# Approximate values from a learned model for materials that may not exist (not calculations)

ML-r2SCAN+rVV10 run on Cd2SiO4 in No. 227, temperature: 300 finished: direction-averaged phonon thermal conductivity of the isotopically pure crystal at 300 K from the Boltzmann transport equation with r2SCAN = 7 W/m-K